ML-r2SCAN+rVV10 gives C₁₁H₁₁N₃O₄ (P-1) an effective mass of electrons of 7.2 m0.
ML-r2SCAN+rVV10 predicts that C₃₀H₃₆Br₂N₂Au₄ (P-1) has an effective mass of electrons of 3.4 m0.
ML-r2SCAN+U gives Ni₈HgO₉ (R-3m) an effective mass of electrons of 0.38 m0.
ML-r2SCAN+rVV10 gives C₂₀H₁₃Cl₂As (P-1) an effective mass of electrons of 4.8 m0.
ML-r²SCAN predicts that GeTaAs₃O₁₂ (R3c) has an effective mass of electrons of 0.97 m0.
ML-r2SCAN+U predicts that MoZr₂Ba₃O₉ (C2/m) has an effective mass of electrons of 0.73 m0.
ML-r2SCAN+rVV10 predicts that PuBr₃Cl (C2/m) has an effective mass of electrons of 9.8 m0.
ML-r²SCAN predicts that AlBeLiF₆ (P4₂nm) has an effective mass of electrons of 0.65 m0.
ML-r2SCAN+U predicts that Re₃FeGd₅O₁₆ (P-1) has an effective mass of electrons of 6.5 m0.
ML-r2SCAN+rVV10 predicts that B₅H₁₈C₁₅N₃O (P-1) has an effective mass of electrons of 7.1 m0.
ML-r2SCAN+rVV10 predicts that Li4Be3SiH20N4 (C2/m) has an effective mass of electrons of 0.95 m0.
ML-r²SCAN predicts that RaSiO₃ (C2/c) has an effective mass of electrons of 0.42 m0.
ML-r2SCAN+rVV10 predicts that TlAuPuS3 (P-1) has an effective mass of electrons of 8.2 m0.
ML-r²SCAN gives TlHP2O7 (P21/c) an effective mass of electrons of 0.67 m0.
ML-r2SCAN+rVV10 gives C₉H₁₄CdF₃Cl₃Pd (P-1) an effective mass of electrons of 8.7 m0.
ML-r2SCAN+rVV10 predicts that In₅AgTe₈ (P-42m) has an effective mass of electrons of 0.136 m0.
ML-r2SCAN+rVV10 predicts that PtCs₂I₂Br₄ (I4/mmm) has an effective mass of electrons of 0.39 m0.
ML-r2SCAN+rVV10 gives NaTlReBr6 (P-31c) an effective mass of electrons of 5.0 m0.
ML-r2SCAN+rVV10 gives C₂₄H₄₆Cl₂P₂Pd (P-1) an effective mass of electrons of 12.1 m0.
ML-r²SCAN predicts that ZnK₆F₈ (R-3) has an effective mass of electrons of 0.60 m0.
ML-r²SCAN gives Cd₂CuK₃F₉ (C2/m) an effective mass of electrons of 8.1 m0.
ML-r²SCAN gives WMg₂BaO₆ (P2₁/c) an effective mass of electrons of 2.40 m0.
ML-r²SCAN predicts that MnTiTa₂Ba₄S₁₂ (P-3) has an effective mass of electrons of 0.80 m0.
ML-r2SCAN+U predicts that HfNi₃O₅ (Cm) has an effective mass of electrons of 3.4 m0.
ML-r2SCAN+rVV10 predicts that SnEuKS₄ (P2₁2₁2₁) has an effective mass of electrons of 10.9 m0.
ML-r²SCAN predicts that TmYO3 (P63/mmc) has an effective mass of electrons of 0.57 m0.
ML-r²SCAN predicts that Sr2AlTaO6 (I4/m) has an effective mass of electrons of 1.09 m0.
ML-r2SCAN+rVV10 gives C3H4EuN4Te3 (P21/c) an effective mass of electrons of 1.12 m0.
ML-r²SCAN predicts that InBi₂LiS₅ (Cmc2₁) has an effective mass of electrons of 0.47 m0.
ML-r²SCAN predicts that ordered In₀.₅Al₀.₅F₃ (R-3) has an effective mass of electrons of 0.61 m0.
ML-r2SCAN+U gives Co₄KO₈ (C2/m) an effective mass of electrons of 11.5 m0.
ML-r2SCAN+rVV10 gives ordered In₀.₂₅Ga₀.₇₅P (I-42m) an effective mass of electrons of 0.271 m0.